Formula & Theory & Remark & Electron barrier from the first layer into the second [eV] \\
\hline
AlAs0.0625Sb0.9375/InAs on AlSb(001) & ML-HSE06+SOC & this method failed a lab check & -1.44 \\
InAlP (In fraction 0.875)/In$_{0.625}$Ga$_{0.375}$As$_{0.1875}$P$_{0.8125}$ heterojunction (substrate: GaSb(001)) & ML-HSE06+SOC & this method failed a lab check & -0.18 \\
InAlAs (In fraction 0.875)/AlAsSb (Sb fraction 0.75) heterojunction (substrate: In$_{0.125}$Al$_{0.875}$Sb(001)) & ML-HSE06+SOC & this method failed a lab check & 1.06 \\
AlGaN (Al fraction 0.625)/InGaN (In fraction 0.3125) heterojunction (substrate: ZnO(10$\bar{1}$0)) & ML-HSE06+SOC & this method failed a lab check & -1.30 \\
InP/AlAsSb (Sb fraction 0.5) heterojunction (substrate: Al$_{0.5625}$Ga$_{0.4375}$Sb(110)) & ML-HSE06+SOC & this method failed a lab check & 0.89 \\
Al0.5Ga0.5As0.625Sb0.375/InP on InP(110) & ML-HSE06+SOC & this method failed a lab check & -0.53 \\
ZnMgS (Zn fraction 0.3125)/ZnS heterojunction (substrate: ZnSe(110)) & ML-HSE06+SOC & this method failed a lab check & -0.39 \\
GaAsSb (Sb fraction 0.5)/MgSe heterojunction (substrate: InP(001)) & ML-HSE06+SOC & this method failed a lab check & 0.49 \\
AlGaSb (Al fraction 0.0625)/Hg$_{0.125}$Cd$_{0.3125}$Mg$_{0.5625}$Se heterojunction (substrate: InAs(001)) & ML-HSE06+SOC & this method failed a lab check & -0.36 \\
HgMgS (Hg fraction 0.3125)/Al$_{0.625}$Ga$_{0.375}$As$_{0.6875}$Sb$_{0.3125}$ heterojunction (substrate: GaAs(001)) & ML-HSE06+SOC & this method failed a lab check & 0.69 \\
Zn$_{0.1875}$Cd$_{0.3125}$Mg$_{0.5}$S/Ge heterojunction (substrate: In$_{0.25}$Ga$_{0.75}$As(001)) & ML-HSE06+SOC & this method failed a lab check & -0.21 \\
GaAsSb (Sb fraction 0.125)/ZnSeTe (Te fraction 0.0625) heterojunction (substrate: MgS(001)) & ML-HSE06+SOC & this method failed a lab check & 0.13 \\